1. rhombohedral GaAgCu$_2$Sc$_4$ (#166): ML-DFT (r2SCAN) unscreened plasma energy of free electrons 4.35 eV
2. monoclinic Zn$_2$InSi$_8$RuPt (#12): ML-DFT (r2SCAN) unscreened plasma energy of free electrons 3.27 eV
3. tetragonal IrNi$_3$Y$_4$ (#123): ML-DFT (r2SCAN) unscreened plasma energy of free electrons 5.28 eV
4. hexagonal TaRhMg$_6$ (#187): ML-DFT (r2SCAN) unscreened plasma energy of free electrons 3.51 eV